# Neural-network predictions

[ML-r2SCAN] erbium molybdenum gallium oxide ErMo2GaO9 (space group C2/c, monoclinic): hole mass = 9.2 m_e
[ML-r2SCAN+U] sodium calcium manganese oxide NaCa3Mn8O16 (space group Pm, monoclinic): hole mass = 3.17 m_e
[ML-r2SCAN+rVV10] Al2GaSiCN3 (space group Pmn2_1, orthorhombic): hole mass = 1.14 m_e
[ML-r2SCAN+rVV10] beryllium aluminum selenide BeAl2Se4 (space group Pnma, orthorhombic): hole mass = 0.79 m_e
[ML-r2SCAN] potassium radium technetium oxide KRa2TcO6 (space group P1, triclinic): hole mass = 7.4 m_e
[ML-r2SCAN] magnesium tin sulfide Mg4SnS6 (space group Cc, monoclinic): hole mass = 2.01 m_e
[ML-r2SCAN] AgNS2O4F2 (space group P2_1/c, monoclinic): hole mass = 7.9 m_e
[ML-r2SCAN+rVV10] Na4SrGe2Se6 (space group C2, monoclinic): hole mass = 2.14 m_e
[ML-HSE06 with spin-orbit coupling where it matters, averaged at 300 K, over all directions] ordered Mg0.75Cd0.25S (space group I4/mmm, tetragonal), carriers: both: mean hole mass in HSE06 = 0.64 mₑ
[ML-r2SCAN] Na2ZnCl2F2 (space group C2/m): hole mass = 2.64 m_e
[ML-r2SCAN+U] cesium lithium cobalt oxide Cs2LiCoO4 (space group Fddd, orthorhombic): hole mass = 12.5 m_e
[ML-r2SCAN] LiBrF4 (space group C2/c, monoclinic): hole mass = 8.7 m_e